Machine-learning estimates, not calculations

Task: estimate the ML-HSE result for Ag on Hf's site next to interstitial O in HfO2 in Pca21 (remark: shallow levels aren't counted).
Answer: trap level Et − Ev (-1/0) 1.21 eV

Task: estimate the ML-estimated r²SCAN result for interstitial Ru diffusion in ordered zinc-blende GeSi (2+ charge state).
Answer: migration barrier 1.22 eV

Task: estimate the ML-predicted HSE result for Ta migration by the interstitial mechanism in Al2O3 in C2/m (θ-phase, charge +4).
Answer: migration barrier 1.9 eV

Task: estimate the ML-estimated HSE result for a W–S defect pair (W_B–S_N) in hexagonal BN.
Answer: binding energy of the complex (S_N• + W_B• → (S_N-W_B)••, energy released on pairing) -0.44 eV

Task: estimate the ML-estimated HSE result for an Y–Sn defect pair (Y_Si–Sn_Si) in beta-N₄Si₃.
Answer: binding energy of the complex (Sn_Si× + Y_Si× → (Sn_Si-Y_Si)×, energy released on pairing) 0.07 eV

Q: What does estimated HSE give for an O–Cl defect pair (O_C–Cl_C) in 4H-CSi?
A: The binding energy of the complex (Cl_C•• + O_C• → (Cl_C-O_C)•••, energy released on pairing) is 0.76 eV.

Q: What does ML-predicted HSE give for the complex formed by B replacing Zn and interstitial Cl in zincite (ZnO)?
A: The binding energy of the complex (B_Zn• + Clᵢ• → (B_Zn-Clᵢ)••, energy released on pairing) is 0 eV.

Q: What does ML-predicted HSE give for a Co–F defect pair (Coᵢ–F_O) in rock-salt MgO?
A: The binding energy of the complex (EF = Ev + Eg/2, energy released on pairing) is -0.35 eV.

Q: What does surrogate HSE give for a Cr–La defect pair (Crᵢ–La_Zn) in zinc-blende TeZn?
A: The binding energy of the complex (La_Zn• + Crᵢ• → (La_Zn-Crᵢ)••, energy released on pairing) is -0.11 eV.

Q: What does estimated HSE give for a K–vacancy defect pair (Kᵢ–V_Si) in alpha-quartz O₂Si in P3₂21 (remark: shallow levels aren't counted)?
A: The trap level Et − Ev (-1/0) is 3.03 eV.

Task: estimate the estimated HSE result for a N–Sn defect pair (Nᵢ–Sn_Ga) in beta-Ga₂O₃ in C2/m (remark: shallow levels aren't counted).
Answer: trap level Et − Ev (0/+1) 2.21 eV

Task: estimate the estimated r²SCAN result for interstitial I diffusion in bixbyite O₃Y₂ (1- charge state).
Answer: migration barrier 1.49 eV

Task: estimate the ML-predicted HSE result for a Ga–Ag defect pair (Ga_Hf–Ag_Hf) in hafnium zirconium oxide (HfZrO₄) in Pc (alloy in an ordered configuration) (remark: shallow levels aren't counted).
Answer: trap level Et − Ev (-3/-2) 1.86 eV

Task: estimate the ML-estimated HSE result for a H–W defect pair (Hᵢ–W_Sn) in romarchite (OSn).
Answer: binding energy of the complex (W_Sn× + Hᵢ• → (W_Sn-Hᵢ)•, energy released on pairing) 0.31 eV

Q: What does ML-estimated HSE give for Lu on Ga's site next to Ti on Ga's site in wurtzite GaN in P63mc?
A: The binding energy of the complex (EF = Ev + Eg/2, energy released on pairing) is 0.15 eV.

Task: estimate the estimated HSE result for interstitial vanadium diffusion in monoclinic O₂Zr (5+ charge state).
Answer: migration barrier 1.94 eV